{"compound": "tetragonal HfSiS(001)/cubic TiC(100)", "method": "ML-r²SCAN+rVV10", "remark": "this method failed a lab check", "work of separation [J m⁻²]": 0.56}
{"compound": "orthorhombic Ta₃LaO₉", "space_group": "No. 62", "system": "tungsten-for-tantalum substitution (W_Ta)", "method": "ML-HSE06", "remark": "further charges may be stable", "(0/−) CTL above the VBM [eV]": 3.48}
{"compound": "tetragonal BiZnNi₆", "space_group": "No. 123", "method": "ML-r²SCAN", "G [GPa]": 70}
{"compound": "Na4Sb3AsN8", "space_group": "Cm", "method": "ML-r²SCAN+rVV10", "estimated energy band gap [eV]": 1.56}
{"compound": "Ni(BF4)F", "space_group": "C2/c", "method": "ML-r²SCAN+U", "mh* [m₀]": 14.7}
{"compound": "Si0.125Ge0.84375Sn0.03125/GaAs on GaAs(001)", "method": "ML-HSE06 + spin-orbit coupling", "remark": "this method failed a lab check", "barrier height for holes going from Si₀.₁₂₅Ge₀.₈₄₃₇₅Sn₀.₀₃₁₂₅ to GaAs [eV]": 0.53}
{"compound": "C15H12N2O2", "space_group": "Cc", "system": "O vacancy, in the growth that favours it most", "method": "ML-r²SCAN with HSE06 band edges", "remark": "further charges may be stable", "formation energy (EF = Eg/2) [eV]": 0.94}
{"compound": "Li6AsPO8", "space_group": "C2", "method": "ML-r²SCAN", "mh* [m₀]": 8.1}
{"compound": "orthorhombic Ga₂SbTe₃", "space_group": "No. 71", "system": "neutral tellurium vacancy defect (Vac_Te), Te-rich conditions", "method": "ML-r²SCAN+rVV10", "defect formation enthalpy ΔHf [eV]": 1.26}
{"compound": "monoclinic Al₂O₃(100)/orthorhombic RuB₂(100), fit 4", "method": "ML-r²SCAN+rVV10", "remark": "this method failed a lab check", "work of separation [J m⁻²]": 0.86}
{"compound": "trigonal Nb₃TeBr₃Cl₄", "space_group": "No. 156", "method": "ML-r²SCAN+rVV10", "effective mass of electrons [m₀]": 3.5}
{"compound": "GaAl on top of a-Al₂O₃", "method": "ML-r²SCAN", "remark": "a learned potential made the glass", "work of separation W_sep without relaxation [J m⁻²]": 1.35}
{"compound": "K3Na2SnAs3", "space_group": "Cmce", "method": "ML-r²SCAN+rVV10", "estimated energy band gap [eV]": 1.05}
{"compound": "glassy yttrium-aluminum (82 at.% Y and 18 at.% Al)", "method": "ML-r²SCAN", "remark": "a learned potential made the glass; the modulus is about 15% above a fully relaxed glass's", "modulus of elasticity in tension [GPa]": 44.1}
{"compound": "Sr2MgIn2N4", "space_group": "P4/mmm", "method": "ML-GGA-PBEsol", "K0 [GPa]": 91}
{"compound": "CuHgSBr", "space_group": "Pmma", "system": "(001) surface, from the bulk band edges", "method": "ML-HSE06", "ionization potential (IP) [eV]": 6.19}
{"compound": "Ga₀.₈₇₅In₀.₁₂₅As/Zn₀.₅Hg₀.₅S, pseudomorphic on GaAs(110)", "method": "ML-HSE06 + spin-orbit coupling", "remark": "this method failed a lab check", "barrier height for holes going from In₀.₁₂₅Ga₀.₈₇₅As to Hg₀.₅Zn₀.₅S [eV]": 1.06}
{"compound": "Al₀.₇₅In₀.₂₅As/Al₀.₈₇₅In₀.₁₂₅P, pseudomorphic on GaAs(001)", "method": "ML-HSE06 + spin-orbit coupling", "remark": "this method failed a lab check", "barrier height for electrons going from In₀.₂₅Al₀.₇₅As to In₀.₁₂₅Al₀.₈₇₅P [eV]": -0.38}
{"compound": "Li-Si-B-O glass (cation ratio Li:Si:B = 55:25:20)", "method": "ML-r²SCAN+rVV10", "remark": "a learned potential made the glass", "material density [g/cm³]": 2.32}
{"compound": "silicon-arsenic-selenium glass (5 at.% Si, 49 at.% As and 46 at.% Se)", "method": "ML-HSE06", "remark": "a learned potential made the glass", "estimated Eg (without band tails) [eV]": 2.12}
{"compound": "LuSc2SbTe3", "space_group": "P21/m", "system": "(100) surface", "method": "ML-r²SCAN", "O adsorption energy (r2SCAN) [eV]": -0.60}
{"compound": "rhombohedral Re₁₈Ta₂₇C₂₆", "space_group": "No. 160", "method": "ML-r²SCAN", "heat of formation [eV atom⁻¹]": -0.46}
{"compound": "Ga₀.₈₇₅Al₀.₁₂₅As/Ga₀.₀₆₂₅Al₀.₉₃₇₅P, pseudomorphic on GaAs(001)", "method": "ML-HSE06 + spin-orbit coupling", "remark": "this method failed a lab check", "barrier height for holes going from Al₀.₁₂₅Ga₀.₈₇₅As to Al₀.₉₃₇₅Ga₀.₀₆₂₅P [eV]": 0.81}
{"compound": "orthorhombic Al₄ZnAs₄Te", "space_group": "No. 36", "method": "ML-r²SCAN", "average LTC at room temperature excluding isotope scattering, from r2SCAN Boltzmann transport calculations [W/m-K]": 19.7}
{"compound": "VNi2 on Si(001)", "method": "ML-r²SCAN with HSE06 band edges", "remark": "this method failed a lab check", "electron injection barrier [eV]": 0.55}
{"compound": "Ti₃AlC₂ contact on InGaP₂(110)", "method": "ML-r²SCAN", "γ_int [J m⁻²]": -0.98}
{"compound": "trigonal SnRu₄Ta₂Ge", "space_group": "No. 164", "system": "(011̄2) surface plane", "method": "an ML model of the study of adsorption in HSE06 (starting from r²SCAN's structures)", "E_ads(F) from HSE06 [eV]": -1.50}
{"compound": "Hf5TcZn2", "space_group": "Pnma", "method": "ML-r²SCAN+rVV10", "G [GPa]": 56}
{"compound": "lanthanum-germanium-antimony-selenium glass (10 at.% La, 22 at.% Ge, 37 at.% Sb and 31 at.% Se)", "method": "an ML model of a learned potential", "mass density ρm [g/cm³]": 5.50}
{"compound": "Ga₀.₁₈₇₅Al₀.₈₁₂₅P/GaP, pseudomorphic on GaAs(001)", "method": "ML-HSE06 + spin-orbit coupling", "remark": "this method failed a lab check", "barrier height for electrons going from Al₀.₈₁₂₅Ga₀.₁₈₇₅P to GaP [eV]": 0.24}
{"compound": "In₀.₄₃₇₅Ga₀.₅₆₂₅As₀.₇₅Sb₀.₂₅/In₀.₃₁₂₅Al₀.₆₈₇₅As₀.₃₇₅Sb₀.₆₂₅, pseudomorphic on InP(001)", "method": "ML-HSE06 + spin-orbit coupling", "remark": "this method failed a lab check", "barrier height for electrons going from In₀.₄₃₇₅Ga₀.₅₆₂₅As₀.₇₅Sb₀.₂₅ to In₀.₃₁₂₅Al₀.₆₈₇₅As₀.₃₇₅Sb₀.₆₂₅ [eV]": 0.86}
{"compound": "Si/Al₀.₁₂₅Ga₀.₈₇₅As₀.₆₂₅Sb₀.₃₇₅, pseudomorphic on GaAs(001)", "method": "ML-HSE06 + spin-orbit coupling", "remark": "this method failed a lab check", "barrier height for electrons going from Si to Al₀.₁₂₅Ga₀.₈₇₅As₀.₆₂₅Sb₀.₃₇₅ [eV]": 0.76}